At the ML-r2SCAN+rVV10 level, SrLaAgTe2Se in Cmcm shows a ⟨ωph⟩ of 99 cm^-1.

According to ML-r2SCAN, KCaV₃O₉ in P6̄c2 has a ⟨ωph⟩ of 382 cm^-1.

According to ML-r2SCAN+rVV10, Rb₂Na₂YbTl₄I₁₀ in P1̄ has a ⟨ωph⟩ of 67.5 cm^-1.

According to ML-r2SCAN, NbO in P312 has a ⟨ωph⟩ of 333 cm^-1.